At the ML-DFT-r2SCAN level, ZrRhPdGa in I-4m2 shows an interband part of Im ε(ω) at a photon energy of 0.75 eV of 35.3.

According to ML-DFT-r2SCAN, CrTiTe in P4/nmm has an interband part of Im ε(ω) at a photon energy of 0.75 eV of 19.6.

At the ML-DFT-r2SCAN level, Mg₃Zr₁₀Ta₁₂Al₅ in Cmme shows an interband part of Im ε(ω) at a photon energy of 0.75 eV of 60.

At the ML-DFT-r2SCAN level, CoPd₂Cr in R-3m shows an interband part of Im ε(ω) at a photon energy of 0.75 eV of 66.

At the ML-DFT-r2SCAN level, MgPt₂Sn₂ in Pmmn shows an interband part of Im ε(ω) at a photon energy of 0.75 eV of 33.1.

At the ML-DFT-r2SCAN level, Sb₂AgAu₂ in P4/mbm shows an interband part of Im ε(ω) at a photon energy of 0.75 eV of 57.

At the ML-DFT-r2SCAN level, PdTi₂Si₂N in P4/mmm shows an interband part of Im ε(ω) at a photon energy of 0.75 eV of 39.4.

According to ML-DFT-r2SCAN, Sr₂Co₅Zn₄ in Fmmm has an interband part of Im ε(ω) at a photon energy of 0.75 eV of 38.9.

According to ML-DFT-r2SCAN, CaNiY in Pnma has an interband part of Im ε(ω) at a photon energy of 0.75 eV of 41.3.

At the ML-DFT-r2SCAN level, YMgIrZn in F-43m shows an interband part of Im ε(ω) at a photon energy of 0.75 eV of 49.6.

At the ML-DFT-r2SCAN level, SrAgGa₁₁ in C2/m shows an interband part of Im ε(ω) at a photon energy of 0.75 eV of 128.

At the ML-DFT-r2SCAN level, Ca₄CuAl₃ in Pmm2 shows an interband part of Im ε(ω) at a photon energy of 0.75 eV of 35.9.

At the ML-DFT-r2SCAN level, Zr₆OFe₂ in P-31m shows an interband part of Im ε(ω) at a photon energy of 0.75 eV of 50.8.

At the ML-DFT-r2SCAN level, Hf2Nb3B3Au2 in Cmc21 shows an interband part of Im ε(ω) at a photon energy of 0.75 eV of 45.5.

According to ML-DFT-r2SCAN, ZrCoNiSn in F-43m has an interband part of Im ε(ω) at a photon energy of 0.75 eV of 39.7.

At the ML-DFT-r2SCAN level, ZnCr₂In₅Ni₂ in C2/m shows an interband part of Im ε(ω) at a photon energy of 0.75 eV of 49.1.